YScO₃/Y₀.₅Bi₀.₅ScO₃ interface, strained to LaAl₀.₂₅In₀.₇₅O₃ (001); an ML model of a dielectric-dependent hybrid+SOC (remark: this method failed a lab check); band offset VBM(YScO₃) − VBM(Y₀.₅Bi₀.₅ScO₃): -0.69 eV
(01-12) SrY₂CS₂ surface in P-3m1; ML-r2SCAN; VBM depth below vacuum: 3.44 eV